Al2 Se1 Te3 Zn1 in P1 was studied in ML-r2SCAN+rVV10 and r2SCAN, where its longitudinal piezoelectric e constant maximised over direction equals 0.09 C/m².
As1 Ca1 Mg1 P1 Sr1 in Cmc21 was studied in ML-r2SCAN+rVV10 and r2SCAN, where its electron polaron effective mass equals 0.48 m_0.
Within ML-r2SCAN with spin–orbit coupling, Bi2 O6 Sc1 Y1 in R3 is found to have an energy separation of the spin-split conduction bands of 154.2 meV.
Within ML-r2SCAN+rVV10, Y2Sn3Te2S4 in R-3m is found to have a longitudinal acoustic velocity of 3.83 km/s.